ML-r2SCAN meta-GGA predicts that Mg1 N2 O1 Sr3 (P4/mmm) has an energy separation to the next conduction band of 0.94 eV.
ML-r2SCAN meta-GGA predicts that YUO4(OH)2 (P-62m) has an energy separation to the next conduction band of 0.10 eV.
ML-r2SCAN+rVV10 gives PBr2NO2F16 (R3m) an energy separation to the next conduction band of 0.02 eV.
ML-r2SCAN meta-GGA predicts that NaZnIn5Si2F18 (P-1) has an energy separation to the next conduction band of 0.70 eV.
ML-r2SCAN meta-GGA predicts that As1 Na3 O3 S1 (R3c) has an energy separation to the next conduction band of 1.39 eV.
ML-r2SCAN meta-GGA predicts that SmPO₄ (samarium orthophosphate) (I4₁/amd) has an energy separation to the next conduction band of 0.09 eV.
ML-r2SCAN+rVV10 gives Zn18H12N6NiS4 (P-1) an energy separation to the next conduction band of 0.75 eV.
ML-r2SCAN+rVV10 predicts that AgInHfS4 (Imma) has an energy separation to the next conduction band of 0.19 eV.
ML-r2SCAN meta-GGA predicts that Ce1 Na8 O18 Si6 (I4cm) has an energy separation to the next conduction band of 0.02 eV.
ML-r2SCAN meta-GGA gives Cd3 K2 Na3 O6 Rb1 (R-3m) an energy separation to the next conduction band of 2.76 eV.
ML-r2SCAN+rVV10 predicts that Ag1 I1 O3 Ti2 (Cm) has an energy separation to the next conduction band of 0.30 eV.
ML-r2SCAN+rVV10 predicts that Bi1 Ga1 Mg1 Se3 (R3m) has an energy separation to the next conduction band of 0.72 eV.
ML-r2SCAN meta-GGA predicts that NaAsTeO6 (P-31c) has an energy separation to the next conduction band of 0.46 eV.
ML-r2SCAN meta-GGA predicts that B3 C1 K1 N2 (Amm2) has an energy separation to the next conduction band of 1.27 eV.
ML-r2SCAN+rVV10 predicts that C₉H₁₆B₉CoP₂ (P-1) has an energy separation to the next conduction band of 0.17 eV.
ML-r2SCAN+rVV10 predicts that Cu2 S2 Sn1 (Pm) has an energy separation to the next conduction band of 0.52 eV.